The numbers that follow are not calculations or measurements: all are machine-learned estimates of what the specified method would give. Some random noise has been added.

For interstitial zirconium added to a complex of one vacancy and three Si on adjoining lattice sites in α-germanium (remark: all defects neutral), the ML-estimated HSE06 interstitial trapping energy is about 3.2 eV.
For the Ni_Si-Pt_Si complex in diamond cubic silicon (Fd-3m), the pairing energy (energy cost of separating the pair) for neutral defects at the ML-estimated HSE06 level of theory is 0.2 eV.
For reference, the ML-estimated HSE06 full dissociation energy (cost of separating the cluster into a vacancy and individual dopants, all neutral) for a single SeSi2V defect in diamond-cubic Ge is 2.50 eV.
The ML-estimated HSE06 functional places the binding energy (positive if they attract) (between neutral defects) for a pair made of substitutional Y and the Mo interstitial in Ge at about 2.1 eV.
The value we adopt for the ML-estimated HSE06 capture energy (drop in energy on adding one neutral interstitial to the neutral cluster) of interstitial niobium added to a dopant-vacancy complex of composition Te2V in diamond-cubic Ge is 2.4 eV.
Using ML-estimated HSE06, we find that the binding energy (positive if they attract) (between neutral defects) for a defect pair of a tungsten interstitial and a substitutional tellurium impurity (W_i–Te_Si) in elemental silicon-I is 0.4 eV.
According to ML-estimated HSE06, the sequential binding energy (energy with which the preformed neutral cluster holds one further neutral interstitial) for an interstitial ruthenium atom attached to a vacancy whose nearest neighbours include one Be in diamond-cubic Ge equals 3.6 eV.
The interstitial binding energy (relative to the existing neutral cluster and a distant neutral interstitial, positive if bound) obtained with ML-estimated HSE06 for the oxygen interstitial bound to a dopant-vacancy complex of composition In4V in Si is 1.1 eV.
If you need the binding energy (positive if they attract) (between neutral defects) for F_Si-Re_Si in elemental silicon-I, ML-estimated HSE06 gives 2.17 eV.
At the ML-estimated HSE06 level, the binding energy for neutral defects (positive if bound) for Re on Si's site next to interstitial Zr in zinc-blende SiGe (F-43m, an ordered alloy) is 2.4 eV.
With the ML-estimated HSE06 functional, the sequential binding energy (energy with which the preformed neutral cluster holds one further neutral interstitial) for the complex formed when an interstitial vanadium atom joins a cluster of two P substituted next to a vacancy in diamond-cubic Ge works out to 3.6 eV.
Estimated pair binding energy (energy released on pairing) for neutral defects for Be on Ge's site next to interstitial Fe in diamond-cubic Ge (Fd-3m) (ML-estimated HSE06): 1.9 eV.
Our ML-estimated HSE06 estimate of the binding energy Eb for neutral defects (energy cost of separating the pair) for a pair made of Ge-site Be and Ge-site Li in zinc-blende SiGe (ordered alloy structure) is about 0.95 eV.
The association energy for neutral pair from neutral constituents (positive means attraction) that ML-estimated HSE06 assigns to substitutional Fe on the Si site adjacent to Co at an interstitial site in zinc-blende Si0.5Ge0.5 (ordered alloy structure) is about 1.4 eV.
As for the In_Si–Hf_Si pair in diamond cubic Si, the pairing energy (neutral defects, energy cost of separating the pair) with ML-estimated HSE06 comes out at 0.9 eV.
[ML-estimated HSE06] The E_bind (positive = bound) for neutral pair from neutral constituents for a N–Bi defect pair (Nᵢ–Bi_Ge) in germanium (Ge) is 1.01 eV.
ML-estimated HSE06 predicts the vacancy-dopant cluster binding energy (amount by which the neutral cluster lies below all its isolated neutral parts) for the dopant-decorated vacancy In2V in Ge (germanium) to be 1.9 eV.
